Values estimated by a neural network for known or invented materials (not calculations):

At the ML-DFT-r2SCAN level, intermetallic MgZn5Cu (P4/mmm) shows an ε2^inter(1 eV) of 44.8.

At the ML-DFT-r2SCAN level, intermetallic Ca2AgZn (P2_1/m) shows an ε2^inter(1 eV) of 25.2.